Surrogate-model predictions

Cmcm TiSi2(021) on P-3m1 SrMg2As2(0001) / ML-estimated r²SCAN+rVV10 (remark: this method failed a lab check: work of separation) / work of separation (WoS) 1.08 J/m²
LuRh2(110)/InTaO4(110) / ML-estimated r²SCAN+rVV10 (remark: this method failed a lab check: work of separation) / work of separation (WoS) 2.87 J/m²
NiSi(001)/TmNiSb(100) / ML-estimated r²SCAN+rVV10 (remark: this method failed a lab check: work of separation) / work of separation (WoS) 2.49 J/m²
Ni3B(011)/K2Pt(110) / ML-estimated r²SCAN+rVV10 (remark: this method failed a lab check: work of separation) / work of separation (WoS) 1.96 J/m²
Fd-3m YRh2(111) on P-3m1 TiSe2(0001) / ML-estimated r²SCAN+rVV10 / work of separation (WoS) 2.2 J/m²
Pa(101)/AlNbO4(110) / ML-estimated r²SCAN+rVV10 (remark: this method failed a lab check: work of separation) / work of separation (WoS) 2.68 J/m²
Nb5Si3(110)/monoclinic MoO2(100) / ML-estimated r²SCAN+rVV10 / work of separation (WoS) 2.88 J/m²
Pm-3m Ni3Si(111) on Pnma Co2Si(101) / ML-estimated r²SCAN+rVV10 / work of separation (WoS) 4.46 J/m²